All results below come from a machine-learned surrogate that estimates what the named method would give; none is a calculation or measurement. Some random noise has been added.

What does ML-predicted r2SCAN give for the relaxed work of separation (cost per unit area of detaching the film, with the impurity on the more favourable face) of the Ni(001)/rock salt-type SrO(001) interface after the addition of O at 1/3 monolayer coverage (remark: not checked against measurements)? 0.4 J/m².
Applied to the Bi(0001)/tetragonal zirconia-type ZrO2(101) interface after the addition of Cl impurities at 1.3e15 cm⁻² (remark: this method failed a lab check: a work of adhesion's change between two substrates), ML-predicted r2SCAN+rVV10 gives the relaxed separation work (lower of the values for leaving the impurity on the film or on the substrate) as about 0.3 J/m².
In ML-predicted r2SCAN+rVV10, the work of separation associated with Nb(110) on N-ended Ta2N(-12-11) (ε-Fe2N structure) with a sheet density of 1.2e15 Cl atoms per cm² where the two meet (remark: this method has passed no lab check, and failed one on pairs that react) is 1.26 J/m².
As for Au(001) in contact with FeB-type TiSi(110) across an interface containing O at a dose of 7.2e14 cm^-2 (remark: not checked against measurements), the impurity-modified work of separation with ML-predicted r2SCAN comes out at 1.2 J/m².
When Ta(110) on HfC(001) (rock salt structure) with 10.3 N atoms per square nanometre where the two meet (remark: this method has passed no lab check, and failed one on pairs that react) is treated with ML-predicted r2SCAN+rVV10, the relaxed adhesion energy (work per area to split the interface, minimized over which surface keeps the impurity) is 1.85 J/m².
Entry for the Al3Sc(111)-on-C49-type TiSi2(001) interface carrying an amount of Mg equivalent to 0.95 ML (remark: this method has passed no lab check, and failed one on pairs that react): ML-predicted r2SCAN+rVV10 relaxed film-substrate work of separation = 1.9 J/m2.
If you need the work of separation after relaxation for the interface between TiN(001) and rutile-type TiO2(100) containing S at 9.9 atoms per nm² (remark: this method failed a lab check: a work of adhesion's change between two substrates), ML-predicted r2SCAN+rVV10 gives 0.4 J/m2.
The predicted relaxed work of adhesion for the Sb(0001)/NiGe(011) (MnP structure) stack with 8.4e14 Al atoms per square centimetre between the layers (remark: this method has passed no lab check, and failed one on pairs that react), using ML-predicted r2SCAN+rVV10, is about 1.01 J/m2.
Note on Ni(111) on bixbyite-type Y2O3(110) with 0.38 ML of C trapped beneath the film (remark: not checked against measurements): relaxed work of separation (cost per unit area of detaching the film, with the impurity on the more favourable face) with ML-predicted r2SCAN is 1.36 J/m2.
With exchange and correlation described by ML-predicted r2SCAN, the separation energy per unit area (after relaxation, impurity kept on the side that minimizes the energy) for Rh(001)/SiC(10-10) (4H structure) with N at 2.2 atoms per nm² between film and substrate (remark: not checked against measurements) is 3.54 J/m2.
Within the ML-predicted r2SCAN+rVV10 approximation, the separation energy per unit area (after relaxation, impurity kept on the side that minimizes the energy) for Cr(110) deposited over S at 0.62 monolayer coverage on lithium niobate-type LiTaO3(10-10) (remark: this method failed a lab check: a work of adhesion's change between two substrates) takes the value about 0.43 J/m2.
